Within an ML model of a dielectric-dependent hybrid+SOC, the junction between LaScO3 and PbTi0.5Zr0.5O3 grown on Y0.5Bi0.5Al0.25Sc0.75O3(001) (remark: this method failed a lab check) is found to have a conduction band offset Ec(PbZr0.5Ti0.5O3) − Ec(LaScO3) of -2.14 eV.